# Neural-network predictions for materials that may not exist (not first-principles results)

We ran ML-r²SCAN+rVV10 on V2O5 (space group C2/c) and found that its shear modulus is 72 GPa. When bromine on the selenium site (Br_Se) in Sr3PbSe4 (space group I-43m, #217) is calculated with an ML model of the study of a defect (r²SCAN+rVV10, against HSE06's band edges, with one trapped carrier's self-interaction removed) (remark: further charges may be stable), the defect formation enthalpy at mid-gap EF under the growth conditions most favourable to the defect is 0.07 eV. When Tl2Ba3O6 (space group I4/mmm) is calculated with ML-DFT (r2SCAN), the Drude plasma frequency is 1.17 eV. We ran ML-r²SCAN with hybrid band edges on a-Zn0.6Hf0.4O1.4/monolayer MoSe2 (remark: a learned potential made the glass; this method failed a lab check) and found that its electron barrier height is 1.20 eV. When Mo3Ge(110) deposited on As2Se3(010) is calculated with ML-r²SCAN+rVV10 with HSE06 band edges (remark: this method failed a lab check), the barrier height ΦBn is 1.23 eV. We ran ML-DFT (r2SCAN) on a-HfTiB (atomic ratio Hf:Ti:B = 63:25:12) (remark: a learned potential made the glass) and found that its mass per unit volume is 11.26 g/cc. We ran ML-hybrid DFT (HSE06) on aluminum on the zinc site (Al_Zn) in silver zinc phosphate (AgZnPO4) (space group P21/c, #14) (remark: further charges may be stable) and found that its (1+/0) level relative to the valence band maximum is 3.36 eV. When the (010) surface plane of RbBr2Cl5 (space group P-1, #2) is calculated with ML-r²SCAN+rVV10, the valence band maximum below the vacuum level is 6.96 eV. When YScSb8S6O7 (space group P21, #4) is calculated with ML-DFT (r2SCAN), the high-frequency dielectric constant is 7.51. We ran ML-RPBE on the (11-20) surface plane of Chevrel-phase ThMo6S8 and found that its C adsorption energy (RPBE) is 3.48 eV. We ran ML-HSE06 + SOC on the Al0.5625Ga0.4375As/In0.125Al0.125Ga0.75As0.875Sb0.125 heterojunction, coherently strained to (001)-oriented GaAs (remark: this method failed a lab check) and found that its ΔEc (In0.125Al0.125Ga0.75As0.875Sb0.125 relative to Al0.5625Ga0.4375As) is -0.35 eV. When monolayer SnSe in contact with Pt(100) is calculated with ML-r²SCAN+rVV10 with HSE06 band edges (remark: this method failed a lab check), the barrier height ΦBn is 0.67 eV. When YZnCo2Ni2 (space group Imm2, #44) is calculated with ML-r²SCAN, quasi-harmonic to first order, the average linear CTE at 300 K (r2SCAN) is 11.9 ppm/K. When the Si0.9375Sn0.0625/Si0.65625Ge0.34375 heterojunction, coherently strained to (001)-oriented Si0.34375Ge0.65625 is calculated with ML-HSE06 + SOC (remark: this method failed a lab check), the ΔEv (Si0.9375Sn0.0625 relative to Si0.65625Ge0.34375) is -0.09 eV. When Rh(111) on Li3PO4(010) (lithiophosphate structure) is calculated with ML-r²SCAN+rVV10 with HSE06 band edges, the barrier height ΦBn is 4.51 eV. We ran ML-DFT (r2SCAN) on paired Fe-on-Ir and Ir-on-Fe antisites in Cr2FeIr8 (space group C2/m, #12) (charge: 0) and found that its formation energy of a close antisite pair is -0.13 eV.